| Crystal | Space group | Case | Method | Remark | Result |
|---|---|---|---|---|---|
| C5H4O3N2 | C2 | - | ML-r2SCAN+rVV10 | - | G-modulus 7.3 GPa |
| KBePO4 | Pna21 | N on O's site | ML-DD-RSH-CAM | further charges may be stable | (0/-1) charge transition level above the VBM 5.29 eV |
| CoSn2 on diamond(111) | - | - | ML-r2SCAN with HSE06 band edges | this method failed a lab check | Φ_Bn 4.11 eV |
| Cu2ScTe2 | R-3m | - | ML-r²SCAN | - | predicted bandgap 0.00 eV |
| PbMgCdO4 | P4122 | neutral Pb vacancy, Pb-rich | ML-r2SCAN+U | - | ΔE_f 7.71 eV |
| CuInS2(110) (I-42d) covered by ZnF2(110) (P42/mnm) | - | - | ML-r2SCAN+rVV10 with HSE06 band edges | - | valence band lineup (ZnF2 measured from CuInS2) -4.02 eV |
| KLiTmNbO5 | P4/nmm | vacancy on the potassium sublattice | ML-r2SCAN with HSE06 band edges | further charges may be stable; 4f levels left out | (0/-1) charge transition level above the VBM 1.00 eV |
| HfV2Al | P4/mmm | - | ML-r²SCAN | - | G-modulus 71 GPa |
| K8Th3HfTe12 | C2 | - | ML-r²SCAN | - | predicted bandgap 1.89 eV |
| Ti7Sn2GeO20 | P-1 | calculated at 300 K | ML-r²SCAN | - | κ_L (isotopically pure) 5.0 W/mK |
| amorphous Si82Y7Sc6Sr5 oxide | - | - | ML-r²SCAN | a learned potential made the glass | ΔE_form -3.03 eV per atom |
| Sr9P8PbS30 | P42/m | - | ML-r2SCAN+rVV10 | - | valence-band hole effective mass 3.8 m0 |
| AgIn5Se8(001) (P-42m) grown on RbLaO2(10-14) (R-3m), coincidence cell 2 | - | - | ML-r2SCAN+rVV10 | this method failed a lab check | separation work 0.52 J m-2 |
| ScAu2 | I4/mmm | pair of Au_Sc and Sc_Au antisite defects, charge: 0 | ML-r²SCAN | - | energy cost of swapping two nearby atoms 3.01 eV |
| Ru3GeO8 | C222 | (101) surface | ML-r²SCAN | - | surface energy σ 1.23 J m-2 |
| HfO2 | Pnnm | (010) surface, from the bulk band edges | ML-HSE06 | - | valence band maximum below the vacuum level 8.65 eV |